Estimates for ideal, clean interfaces

At the estimated r²SCAN+rVV10 level, a cubic AgBr(100)/rhombohedral Al<sub>4</sub>C<sub>3</sub>(0001) junction shows a work of separation W<sub>sep</sub> of 0.62 J m⁻².
At the estimated r²SCAN+rVV10 level, a tetragonal TiSb<sub>2</sub>(110)/cubic Ge(110) junction (remark: this method failed a lab check: work of separation) shows a work of separation W<sub>sep</sub> of 1.81 J m⁻².
At the estimated r²SCAN+rVV10 level, a tetragonal Sn(100)/B1 LiF(100) junction (remark: this method failed a lab check: work of separation) shows a work of separation W<sub>sep</sub> of 0.28 J m⁻².
At the estimated r²SCAN+rVV10 level, P4/mmm CuAu(101) on P-31m Ta2N(11-2-1) shows a work of separation W<sub>sep</sub> of 3.13 J m⁻².
At the estimated r²SCAN+rVV10 level, Pna21 ZnSiN2(010) on C2/c LuNbO4(010) shows a work of separation W<sub>sep</sub> of 2.3 J m⁻².
At the estimated r²SCAN+rVV10 level, Pnma IrGe(101) on I4/mmm ZrH2(101) shows a work of separation W<sub>sep</sub> of 2.6 J m⁻².
According to estimated r²SCAN+rVV10, a face-centered cubic Al(111)/orthorhombic inverse perovskite Sr<sub>3</sub>SiO(100) junction (remark: this method failed a lab check: work of separation) has a work of separation W<sub>sep</sub> of 1.21 J m⁻².
At the estimated r²SCAN+rVV10 level, the Cd(0001)–WO<sub>3</sub>(−101) (monoclinic tungsten trioxide type) interface (remark: this method failed a lab check: a work of adhesion's change between two substrates) shows a work of separation W<sub>sep</sub> of 0.57 J m⁻².
At the estimated r²SCAN+rVV10 level, a tetragonal FePt(001)/orthorhombic CaNb<sub>2</sub>O<sub>4</sub>(100) junction (remark: this method failed a lab check: work of separation) shows a work of separation W<sub>sep</sub> of 1.59 J m⁻².
According to estimated r²SCAN+rVV10, a B2 NdZn(110)/cubic GeTe(111) junction (remark: this method failed a lab check: work of separation) has a work of separation W<sub>sep</sub> of 1.67 J m⁻².
At the estimated r²SCAN+rVV10 level, a fcc Cu(110)/tetragonal V<sub>3</sub>B<sub>2</sub>(100) junction shows a work of separation W<sub>sep</sub> of 4.26 J m⁻².
At the estimated r²SCAN+rVV10 level, an orthorhombic HfSi(001)/tetragonal Y<sub>2</sub>BiO<sub>2</sub>(101) junction shows a work of separation W<sub>sep</sub> of 2.01 J m⁻².
At the estimated r²SCAN+rVV10 level, a cubic HfC(100)/tetragonal WSi<sub>2</sub>(001) junction shows a work of separation W<sub>sep</sub> of 4.34 J m⁻².
According to estimated r²SCAN+rVV10, a hexagonal TiSe(10-10)/hexagonal AlB<sub>2</sub>(10-11) junction has a work of separation W<sub>sep</sub> of 1.24 J m⁻².
At the estimated r²SCAN+rVV10 level, Fm-3m Fe3Si(110) on P41212 Ti5Si4(001) shows a work of separation W<sub>sep</sub> of 3.24 J m⁻².
At the estimated r²SCAN+rVV10 level, I4/mcm CuAl2(101) on Im-3m Na(110) shows a work of separation W<sub>sep</sub> of 1.2 J m⁻².
At the estimated r²SCAN+rVV10 level, I4/mmm In(001) on Fddd TiGe2(010) shows a work of separation W<sub>sep</sub> of 1.52 J m⁻².
At the estimated r²SCAN+rVV10 level, Pnma YF3(101) on P21 Te2O5(100) shows a work of separation W<sub>sep</sub> of 0.83 J m⁻².
At the estimated r²SCAN+rVV10 level, a hexagonal Cr<sub>2</sub>AlC(0001)/orthorhombic IrSi(101) junction shows a work of separation W<sub>sep</sub> of 4.72 J m⁻².
At the estimated r²SCAN+rVV10 level, a Cu3Au-type HfIr<sub>3</sub>(111)/hexagonal Na<sub>3</sub>Sb(10-10) junction (remark: this method failed a lab check: work of separation) shows a work of separation W<sub>sep</sub> of 1.29 J m⁻².
At the estimated r²SCAN+rVV10 level, a body-centered cubic Na(100)/tetragonal LaOF(101) junction (remark: this method failed a lab check: work of separation) shows a work of separation W<sub>sep</sub> of 0.39 J m⁻².
According to estimated r²SCAN+rVV10, a cubic Fe(100)/hexagonal Sr(10-11) junction has a work of separation W<sub>sep</sub> of 1.78 J m⁻².
According to estimated r²SCAN+rVV10, a tetragonal CdSnAs<sub>2</sub>(101)/cubic antiperovskite Na<sub>3</sub>OCl(110) junction has a work of separation W<sub>sep</sub> of 0.75 J m⁻².
According to estimated r²SCAN+rVV10, a hexagonal Zr<sub>5</sub>Al<sub>3</sub>C(10-10)/tetragonal Ba<sub>2</sub>CaWO<sub>6</sub>(001) junction (remark: this method failed a lab check: work of separation) has a work of separation W<sub>sep</sub> of 1.54 J m⁻².
At the estimated r²SCAN+rVV10 level, a cubic Co<sub>2</sub>MnSi(110)/tetragonal ZrAl<sub>3</sub>(001) junction shows a work of separation W<sub>sep</sub> of 3.55 J m⁻².
At the estimated r²SCAN+rVV10 level, a tetragonal ScVO<sub>4</sub>(101)/α-CaF<sub>2</sub>(111) junction shows a work of separation W<sub>sep</sub> of 0.86 J m⁻².
At the estimated r²SCAN+rVV10 level, an orthorhombic TiSi(001)/β-Co(100) junction shows a work of separation W<sub>sep</sub> of 3.8 J m⁻².
At the estimated r²SCAN+rVV10 level, a Mn5Si3-type Ti<sub>5</sub>Si<sub>3</sub>(0001)/rhombohedral CaUO<sub>4</sub>(01-12) junction (remark: this method failed a lab check: work of separation) shows a work of separation W<sub>sep</sub> of 2.65 J m⁻².
According to estimated r²SCAN+rVV10, a monoclinic ZrTe<sub>3</sub>(001)/cubic Ge(110) junction (remark: this method failed a lab check: work of separation) has a work of separation W<sub>sep</sub> of 0.61 J m⁻².
At the estimated r²SCAN+rVV10 level, a rhombohedral KErS<sub>2</sub>(0001)/tetragonal Ga<sub>2</sub>Te<sub>5</sub>(100) junction shows a work of separation W<sub>sep</sub> of 0.35 J m⁻².
According to estimated r²SCAN+rVV10, a Cu3Au-type NbIr<sub>3</sub>(111)/cubic CoSi(111) junction has a work of separation W<sub>sep</sub> of 4.44 J m⁻².
At the estimated r²SCAN+rVV10 level, P63mc AlN(11-20) on Pmc21 InGaN2(010) [wurtzite (10-10)] shows a work of separation W<sub>sep</sub> of 2.05 J m⁻².